Surrogate-model predictions for materials that may not exist (not simulated directly):

With ML-r2SCAN+rVV10, we obtain for the Ru(11-20)/single-layer PtSe<sub>2</sub> contact an unrelaxed separation energy per unit area of 3.88 J/m2.
With ML-r2SCAN+rVV10, we obtain for the Al(111)/single-layer MoTe<sub>2</sub> contact an unrelaxed separation energy per unit area of 0.43 J/m2.
With ML-r2SCAN+rVV10, we obtain for the TiC(100)/single-layer ZrS<sub>2</sub> contact an unrelaxed separation energy per unit area of 0.63 J/m2.
With ML-r2SCAN+rVV10, we obtain for the Ru(0001)/single-layer Bi<sub>2</sub>Se<sub>3</sub> contact an unrelaxed separation energy per unit area of 2.11 J/m2.
Calculations on the Hf(0001)/single-layer GaTe contact with ML-r2SCAN+rVV10 yield an unrelaxed separation energy per unit area of 1.83 J/m2.
Calculations on the Ru(11-20)/single-layer MoSSe (Se side down) contact with ML-r2SCAN+rVV10 yield an unrelaxed separation energy per unit area of 1.75 J/m2.
Calculations on the Rh(111)/single-layer Sb<sub>2</sub>Te<sub>3</sub> contact with ML-r2SCAN+rVV10 yield an unrelaxed separation energy per unit area of 2.00 J/m2.
With ML-r2SCAN+rVV10, we obtain for the Cd(10-10)/single-layer GaTe contact an unrelaxed separation energy per unit area of 0.32 J/m2.
Calculations on the TaS<sub>2</sub>/single-layer h-BN contact with ML-r2SCAN+rVV10 yield an unrelaxed separation energy per unit area of 0.28 J/m2.
With ML-r2SCAN+rVV10, we obtain for the NiSi<sub>2</sub>(111)/single-layer SnO contact an unrelaxed separation energy per unit area of 0.86 J/m2.
Calculations on the TaN(110)/single-layer SnSe<sub>2</sub> contact with ML-r2SCAN+rVV10 yield an unrelaxed separation energy per unit area of 5.54 J/m2.
Calculations on monolayer BiOBr on Ti2CCl2 with ML-r2SCAN+rVV10 yield an unrelaxed separation energy per unit area of 0.23 J/m2.
Calculations on the Ni(100)/single-layer BiOCl contact with ML-r2SCAN+rVV10 yield an unrelaxed separation energy per unit area of 0.72 J/m2.
Calculations on the HfN(100)/single-layer GaS contact with ML-r2SCAN+rVV10 yield an unrelaxed separation energy per unit area of 1.91 J/m2.
With ML-r2SCAN+rVV10, we obtain for the PtTe/single-layer PtSe<sub>2</sub> contact an unrelaxed separation energy per unit area of 0.35 J/m2.
Calculations on monolayer MoSi2N4 on Pb(110) with ML-r2SCAN+rVV10 yield an unrelaxed separation energy per unit area of 0.29 J/m2.
Calculations on the As(01-12)/single-layer PtTe<sub>2</sub> contact with ML-r2SCAN+rVV10 yield an unrelaxed separation energy per unit area of 0.38 J/m2.
With ML-r2SCAN+rVV10, we obtain for the Sb(01-12)/single-layer MoSSe (Se side down) contact an unrelaxed separation energy per unit area of 0.36 J/m2.
Calculations on the Td-WTe<sub>2</sub>/single-layer WSSe (Se side down) contact with ML-r2SCAN+rVV10 yield an unrelaxed separation energy per unit area of 0.27 J/m2.
With ML-r2SCAN+rVV10, we obtain for the Ni(111)/single-layer PtSe<sub>2</sub> contact an unrelaxed separation energy per unit area of 1.63 J/m2.
Calculations on monolayer WSi2N4 on ZrSiS with ML-r2SCAN+rVV10 yield an unrelaxed separation energy per unit area of 0.32 J/m2.
Calculations on monolayer HfS2 on IrO2(110) with ML-r2SCAN+rVV10 yield an unrelaxed separation energy per unit area of 0.35 J/m2.
With ML-r2SCAN+rVV10, we obtain for monolayer MoS2 on TiS2 an unrelaxed separation energy per unit area of 0.28 J/m2.
With ML-r2SCAN+rVV10, we obtain for the W(111)/single-layer antimonene contact an unrelaxed separation energy per unit area of 4.39 J/m2.
With ML-r2SCAN+rVV10, we obtain for monolayer GaSe on Nb2CS2 an unrelaxed separation energy per unit area of 0.28 J/m2.
With ML-r2SCAN+rVV10, we obtain for monolayer InSe on PdTe2 an unrelaxed separation energy per unit area of 0.28 J/m2.
Calculations on the RhTe<sub>2</sub>/single-layer h-BN contact with ML-r2SCAN+rVV10 yield an unrelaxed separation energy per unit area of 0.25 J/m2.
Calculations on the Ti(10-10)/single-layer MoS<sub>2</sub> contact with ML-r2SCAN+rVV10 yield an unrelaxed separation energy per unit area of 4.26 J/m2.
Calculations on the Sb(0001)/single-layer PbI<sub>2</sub> contact with ML-r2SCAN+rVV10 yield an unrelaxed separation energy per unit area of 0.19 J/m2.
Calculations on monolayer ZrSe2 on CuZn(110) with ML-r2SCAN+rVV10 yield an unrelaxed separation energy per unit area of 0.69 J/m2.
Calculations on the Pd(110)/single-layer PbI<sub>2</sub> contact with ML-r2SCAN+rVV10 yield an unrelaxed separation energy per unit area of 1.54 J/m2.